Estimates for ideal, clean interfaces

| formula | method | remark | result |
|---|---|---|---|
| Rh(001) on PtCoO2(11−20) (delafossite structure) | surrogate r2SCAN+rVV10 | this method has passed no lab check, and failed one on pairs that react | work of separation (WoS) 2.99 J m⁻² |
| trigonal CaMg2Sb2(0001) deposited on hexagonal LaBr3(10-10) | surrogate r2SCAN+rVV10 | - | work of interfacial separation 0.38 J m⁻² |
| Fddd TiGe2(010) on Cmcm Ca3VN3(010) | surrogate r2SCAN+rVV10 | this method failed a lab check: work of separation | work of interfacial separation 1.17 J m⁻² |
| P63/mmc Ti3AlC2(0001) on P63/mmc Ta2AlC(0001) | surrogate r2SCAN+rVV10 | - | work of interfacial separation 5.54 J m⁻² |